Si0.71875Ge0.28125/Si0.125Ge0.875 on InAs(001) / ML-HSE06+SOC (remark: this method failed a lab check) / conduction band offset (Si$_{0.125}$Ge$_{0.875}$ relative to Si$_{0.71875}$Ge$_{0.28125}$) 0.3 eV
In(101)–RuO$_{2}$(110) (rutile type) interface / ML-r2SCAN+rVV10 (remark: this method failed a lab check) / ideal work of separation 1.9 J/m²
amorphous As$_{31}$Se$_{32}$S$_{37}$ / ML-r2SCAN+rVV10 (remark: a learned potential made the glass) / material density 3.6 g/cc
orthorhombic Mn$_{3}$Fe$_{3}$Cl$_{10}$F$_{5}$ in Cmcm, (0 0 1) facet, from the bulk band edges / ML-HSE06 hybrid DFT / ionization potential (IP) 7.9 eV
CuZn(110)–LiGaO$_{2}$(010) (β-NaFeO2 type) interface / ML-r2SCAN+rVV10 (remark: this method failed a lab check) / ideal work of separation 1.1 J/m²
CdCl$_{2}$(0001) (R-3m)/Mg$_{2}$Ge(110) (Fm-3m) heterojunction / ML-r2SCAN+rVV10 with HSE06 band edges / valence band offset (CdCl$_{2}$ relative to Mg$_{2}$Ge) -4.6 eV
amorphous Ta28S72 / ML-r2SCAN+rVV10 (remark: a learned potential made the glass) / material density 5.7 g/cc
crystalline NbZrC$_{2}$/a-Al$_{2}$O$_{3}$ interface / ML-r2SCAN meta-GGA (remark: a learned potential made the glass) / work of adhesion W$_{ad}$ for rigid separation 1.3 J/m²
monoclinic Cs$_{3}$Cu$_{5}$O$_{4}$ in P2$_{1}$/c / ML-r2SCAN meta-GGA / ε$_{s}$ 8
crystalline TaTi/a-Al$_{2}$O$_{3}$ interface / ML-r2SCAN meta-GGA (remark: a learned potential made the glass) / work of adhesion W$_{ad}$ for rigid separation 3.9 J/m²
Ba3Zr2S7 in P2/c / ML-r2SCAN and r2SCAN+rVV10 / ε$_{s}$ 42
Ba3AuAlO6 in C2/c / ML-r2SCAN meta-GGA / m$_{h}$ 3 m₀
tetragonal Zr$_{3}$Nb$_{2}$Ga$_{3}$Co$_{4}$Cu$_{6}$ in P4mm, (1 0 1) facet / an ML model of the study of adsorption in HSE06+D4 (starting from r2SCAN+rVV10's structures) / HSE06-D4 E$_{ad}$ of S -3.2 eV
Ir(001)–Li$_{2}$O(110) (antifluorite type) interface / ML-r2SCAN+rVV10 with HSE06 band edges / electron barrier height 3.8 eV
rhombohedral Ba$_{6}$CaHf(BO$_{3}$)$_{6}$ in R-3, substitutional Al impurity at the Hf site / ML-r2SCAN with HSE06 band edges (remark: further charges may be stable) / acceptor ionization energy (0/-) 1.5 eV
TiSi/4H-SiC(0001) Schottky contact / ML-r2SCAN meta-GGA / areal energy density of the interface 2.0 J/m²